crystal; space group; method; maximum e_31,f [C/m²]
Mn2VO3(PO4); Cm; ML-DFT (r2SCAN); 2.4
Ca4SbPTe; I4mm; ML-r2SCAN+rVV10 and r2SCAN; 0.21
Y3Bi5O12; I-43m; ML-DFT (r2SCAN); 0.28
BaLaFeSnO6; Pc; ML-r2SCAN+U and HSE06; 0.31
BaCdFeF7; Pmn21; ML-r2SCAN+U and HSE06; 0.32
W2OCl8; P1; ML-r2SCAN+U+rVV10 and HSE06; 0.11
SrHfSi3O9; P-6c2; ML-DFT (r2SCAN); 0.13
CdHg2S3; Imm2; ML-r2SCAN+rVV10 and r2SCAN; 0.7